Surrogate-model predictions

formula  functional  remark  result
P63/mmc Be(0001) on R-3m PtTe(0001)  estimated r2SCAN+rVV10  -  separation work 0.7 J m⁻²
hexagonal BeO(0001)A on a hexagonal GaN(10-10) substrate  estimated r2SCAN+rVV10  -  separation work 1.6 J m⁻²
rhombohedral YOF(01-12) on a rhombohedral KLuS$_{2}$(0001) substrate  estimated r2SCAN+rVV10  -  separation work 0.3 J m⁻²
Ir(001)/SrF$_{2}$(110) (fluorite type)  estimated r2SCAN+rVV10  this method failed a lab check: a work of adhesion's change between two substrates  ideal work of separation (W$_{sep}$) 0.6 J m⁻²
orthorhombic LaRh(010) on a hexagonal Zr(0001) substrate  estimated r2SCAN+rVV10  -  separation work 2.6 J m⁻²
hexagonal C(0001) on a rhombohedral Fe$_{2}$O$_{3}$(01-12) substrate  estimated r2SCAN+rVV10  this method failed a lab check: work of separation  separation work 0.3 J m⁻²
orthorhombic FeB(110) on a tetragonal AgGaSe$_{2}$(101) substrate  estimated r2SCAN+rVV10  this method failed a lab check: work of separation  separation work 1.4 J m⁻²
hexagonal WC(11-20) on a tetragonal Ni$_{3}$P(101) substrate  estimated r2SCAN+rVV10  -  separation work 4.4 J m⁻²
cubic TiC(100) on a tetragonal Y$_{2}$Ge$_{2}$O$_{7}$(001) substrate  estimated r2SCAN+rVV10  this method failed a lab check: work of separation  separation work 1.1 J m⁻²
rhombohedral Sr$_{2}$NI(11-20) on an orthorhombic YCuS$_{2}$(001) substrate  estimated r2SCAN+rVV10  -  separation work 0.7 J m⁻²
orthorhombic CaZrO$_{3}$(100) on an orthorhombic SrZrO$_{3}$(001) substrate  estimated r2SCAN+rVV10  -  separation work 2.9 J m⁻²
cubic CdF$_{2}$(110) on an orthorhombic CaH$_{2}$(001) substrate  estimated r2SCAN+rVV10  -  separation work 1.4 J m⁻²
Pm-3m Ni3Ge(111) on Fm-3m K2S(111)  estimated r2SCAN+rVV10  this method failed a lab check: work of separation  separation work 0.5 J m⁻²
fcc Ni(100) on a trigonal La$_{2}$O$_{3}$(0001) substrate  estimated r2SCAN+rVV10  this method failed a lab check: work of separation  separation work 1.4 J m⁻²
tetragonal NbTe$_{4}$(100) on a rhombohedral CdCl$_{2}$(0001) substrate  estimated r2SCAN+rVV10  this method failed a lab check: work of separation  separation work 0.2 J m⁻²
orthorhombic BaH$_{2}$(001) on a cubic SrF$_{2}$(111) substrate  estimated r2SCAN+rVV10  -  separation work 0.6 J m⁻²